Predictions of a model fitted to DFT for possibly hypothetical materials:

amorphous In77Mo17Ga4Sn2 oxide | ML-r²SCAN with HSE06's shift (remark: a learned potential made the glass; this method failed a lab check) | predicted band gap energy by the Tauc method 3.0 eV